Estimates, from a fitted model

# ML-estimated band gap [electronvolts]
Cu0.22Bi1.9Sb0.1Se3 0.68
hexagonal B1 In2 O12 V3 (P63/m) 2.96
Ba3 Cl1 Cr1 S4 1.68
Be2 Br7 Ni1 Rb1 3.31
Sn0.5Ca0.5S 1.58
As2 Co1 Cs3 S12 Ta2 1.60
Ag4TiSe0.08S3.92 1.60
Ca1 Gd2 Se4 2.20
Lu0.5La1.5O3 5.21
TiCl6 2.45
Ba1 Ca1 O2 5.04
Ce0.95Dy0.05KSe4 1.50
HoIO 4.53
O0.9N0.1 3.48
Bi2 S4 Se2 Sr3 1.07
C5.2B20.8H16S2 4.39